Rough figures, taken from calculations and perturbed at random

Task: estimate the approximate HSE06 result for N on O's site next to Y on Hf's site in Hf0.5Zr0.5O2 in hafnia's polar orthorhombic form, with Hf and Zr in alternate (001) planes (remark: the host may rearrange around N_O–Y_Hf(+6); N_O–Y_Hf(+6) may not be converged; the host may rearrange around N_O(+7); N_O(+7) may not be converged; the host may rearrange around Y_Hf(+1)).
Answer: pair binding energy for a Fermi level at the host's own trapped hole's level 0.95 eV

Q: What does approximate HSE06 give for the Mg_C-V_C complex in C (Fd-3m)?
A: The binding energy (attraction positive) for Mg_C(0) + v_C(0) → Mg_C–v_C(0) is 9.01 eV.

Task: estimate the approximate HSE06 result for the 1NN complex of C at a site normally held by Ga with one C atom in place of a host N atom in wurtzite GaN (P63mc) (remark: the host may rearrange around C_Ga–C_N(+4); C_Ga–C_N(+4) may not be converged; the host may rearrange around C_N(+3)).
Answer: binding energy (positive if they attract) (Fermi level at the valence band's top) 2.75 eV

Q: What does approximate HSE06 give for the Ta-on-Hf substitution adjacent to substitutional Lu on the Hf site in monoclinic HfO2?
A: The reaction energy gain for Lu_Hf(-1) + Ta_Hf(0) → Lu_Hf–Ta_Hf(-1) is 0.24 eV.

Q: What does approximate HSE06 give for the nearest-neighbour pair of Y occupying one Hf site and F occupying one O site in zircon-type HfSiO4?
A: The energy gain upon F_O(+1) + Y_Hf(-1) → F_O–Y_Hf(0) is 0.79 eV.

Task: estimate the approximate HSE06 result for the Zn_Si-C_i pair in diamond cubic Si (Fd-3m) (remark: Zn_Si–C_i can rearrange into a lower defect).
Answer: defect-pair binding energy for Zn_Si(-2) + C_i(0) → Zn_Si–C_i(-2) 0.75 eV

Q: What does approximate HSE06 give for B on the Si sublattice directly beside the H_i defect in orthorhombic Si2N2O?
A: The binding energy (positive if they attract) (B_Si(0) + H_i(+1) → B_Si–H_i(+1)) is 0.79 eV.

Q: What does approximate HSE06 give for a single Ti atom replacing Zr as a nearest neighbour of one La atom in place of a host Zr atom in monoclinic ZrO2?
A: The fixed-charge binding energy for La_Zr(-1) + Ti_Zr(-1) → La_Zr–Ti_Zr(-2) is -0.11 eV.

Q: What does approximate HSE06 give for a nearest-neighbor pair of a V_Si vacancy and P at a Si site in zinc-blende SiGe (an ordered alloy) (remark: P_Si–v_Si can rearrange into a lower defect; P_Si(+1) can rearrange into a lower defect)?
A: The binding energy, neutral complex from neutral partners is 1.22 eV.

Task: estimate the approximate HSE06 result for the Zn_Cu-H_i pair in Cu2O (Pn-3m).
Answer: charge-neutral pair binding energy 0.77 eV

Task: estimate the approximate HSE06 result for a complex of Mg at a site normally held by In and the Si_In substitutional defect at nearest-neighbour separation in bixbyite In2O3 (remark: the host may rearrange around Mg_In–Si_In(+2); the host may rearrange around Mg_In(+1)).
Answer: binding energy (positive if they attract) (Fermi level at the host's own trapped hole's level) 0.97 eV

Task: estimate the approximate HSE06 result for Mg substituting for Al paired with a vacant O site in rhombohedral LaAlO3 (R-3c).
Answer: reaction energy gain for Mg_Al(-1) + v_O(+2) → Mg_Al–v_O(+1) 0.16 eV

Q: What does approximate HSE06 give for a vacancy on the Al site beside Ca substituting for Al in α-Al2O3 (remark: Ca_Al–v_Al(+1) can rearrange into a lower defect; a lower state of Ca_Al–v_Al(+1) may be missing; Ca_Al–v_Al can rearrange into a lower defect; the host may rearrange around v_Al(+1); v_Al can rearrange into a lower defect)?
A: The energy lowering upon pairing, Ca_Al(0) + v_Al(+1) → Ca_Al–v_Al(+1) is 1.53 eV.

Task: estimate the approximate HSE06 result for P at a site normally held by In directly beside Mg on the In sublattice in zinc-blende InP.
Answer: binding energy for E_F pinned at mid-gap 0.46 eV

Q: What does approximate HSE06 give for interstitial H next to interstitial H in rutile SnO2 (P42/mnm)?
A: The neutral-state association energy is -0.16 eV.

Task: estimate the approximate HSE06 result for an empty Ge lattice site with one Hf atom in place of a host Ge atom as its nearest neighbour in α-quartz GeO2 (P3121) (remark: Hf_Ge–v_Ge(-4) may not be converged; v_Ge(-4) may not be converged; v_Ge can rearrange into a lower defect).
Answer: charge-conserving binding energy for Hf_Ge(0) + v_Ge(-4) → Hf_Ge–v_Ge(-4) 1.39 eV

Q: What does approximate HSE06 give for Sb on Ge's site next to a vacancy of Ge in Ge-I?
A: The stabilization energy of the pair in Sb_Ge(+1) + v_Ge(-4) → Sb_Ge–v_Ge(-3) is 1.79 eV.

Task: estimate the approximate HSE06 result for a vacancy of Mg next to a vacancy of Mg in rock-salt MgO.
Answer: binding energy (positive if they attract) (v_Mg(-1) + v_Mg(-1) → v_Mg–v_Mg(-2)) 0.68 eV

Q: What does approximate HSE06 give for Ga on Al's site next to interstitial H in wurtzite AlN?
A: The binding energy (positive if they attract) (Ga_Al(0) + H_i(-1) → Ga_Al–H_i(-1)) is 0.24 eV.

Q: What does approximate HSE06 give for La on Sr's site next to a vacancy of Ti in antiferrodistortive SrTiO3 (remark: sensitive to the host's soft mode; the perfect host can distort, which the reference lacks; the host may rearrange around La_Sr–v_Ti(0); La_Sr–v_Ti can rearrange into a lower defect; the host may rearrange around v_Ti(0); v_Ti can rearrange into a lower defect)?
A: The charge-neutral pair binding energy is 2.12 eV.

Q: What does approximate HSE06 give for a complex of an Ag atom occupying a Zn site and a missing S atom in zinc-blende ZnS (F-43m)?
A: The pair binding energy at total charge +1 is 1.59 eV.

Task: estimate the approximate HSE06 result for P on Si's site next to a vacancy of O in alpha-quartz SiO2 (P3221) (remark: P_Si–v_O(+3) may not be converged).
Answer: binding energy with the Fermi level at the valence band's top -1.8 eV

Q: What does approximate HSE06 give for the nearest-neighbour configuration of a vacancy on the La sublattice and a single Sr atom replacing La in hexagonal La2O3 (remark: the host may rearrange around Sr_La–v_La(0); the host may rearrange around v_La(0))?
A: The binding energy (attraction positive) for Sr_La(0) + v_La(0) → Sr_La–v_La(0) is 1.55 eV.

Q: What does approximate HSE06 give for a nearest-neighbor pair of tin substituting for zinc and indium on the zinc site in wurtzite ZnO?
A: The energy gain upon In_Zn(+1) + Sn_Zn(+1) → In_Zn–Sn_Zn(+2) is -0.33 eV.

Task: estimate the approximate HSE06 result for Sn on Ga's site next to interstitial O in InGaZnO4 (P2/m) (an ordered alloy) (remark: Sn_Ga–O_i(+1) is lower with its parts further apart).
Answer: binding energy (attraction positive) for Sn_Ga(+1) + O_i(0) → Sn_Ga–O_i(+1) -0.02 eV

Q: What does approximate HSE06 give for H at an interstitial site in the first coordination shell of the Nb_W substitutional defect in bulk 2H-WS2?
A: The binding energy of the neutral pair is 1.48 eV.

Q: What does approximate HSE06 give for S on O's site next to Ti on Ga's site in beta-Ga2O3 (C2/m)?
A: The pair binding energy (S_O(+2) + Ti_Ga(+1) → S_O–Ti_Ga(+3)) is -0.94 eV.

Task: estimate the approximate HSE06 result for Sn substituting for Ga immediately neighbouring one S atom in place of a host As atom in zinc-blende GaAs (F-43m).
Answer: binding energy for S_As(+1) + Sn_Ga(+1) + 2 e⁻ → S_As–Sn_Ga(0) 0.31 eV

Q: What does approximate HSE06 give for a nearest-neighbor pair of Cl on the Te site and Ag in place of one Cd atom in zinc-blende CdTe?
A: The E_B (neutral) is 1.99 eV.

Task: estimate the approximate HSE06 result for fluorine on the carbon site beside arsenic substituting for silicon in 4H-SiC.
Answer: binding energy of the complex formed via As_Si(+1) + F_C(+1) → As_Si–F_C(+2) 1.16 eV

Q: What does approximate HSE06 give for a complex of an extra H atom between lattice sites and a vacant Ca site at nearest-neighbour separation in fluorite CaF2?
A: The binding energy associated with v_Ca(-1) + H_i(+1) → v_Ca–H_i(0) is 1.38 eV.

Task: estimate the approximate HSE06 result for the V_Ga defect directly beside one Si atom in place of a host In atom in CuAu-I ordered InGaAs2 (an ordered alloy) (remark: Si_In–v_Ga can rearrange into a lower defect; v_Ga can rearrange into a lower defect).
Answer: Fermi-level-dependent binding energy at mid-gap 0.69 eV